Properties predicted by machine learning for known or invented materials.

1. triclinic BaCaP$_4$O$_{12}$ (space group P$\bar{1}$): ML-HSE06 hybrid DFT predicted band-gap energy 7.56 eV
2. film of cubic YPt$_3$(100) on tetragonal CuInSe$_2$(110): ML-r2SCAN+rVV10 (remark: this method failed a lab check) work of separation 2.07 J m⁻²
3. KTaO3/SrSnO3 on PbZrO3(001): an ML model of a dielectric-dependent hybrid+SOC (remark: this method failed a lab check) conduction band discontinuity ΔE$_c$ (positive if higher in SrSnO$_3$) -0.11 eV
4. cubic Cd$_7$ZnTe$_8$ (space group F$\bar{4}$3m), zinc-site platinum: ML-HSE06 hybrid DFT (remark: further charges may be stable) acceptor ionization energy (-/0) 0.98 eV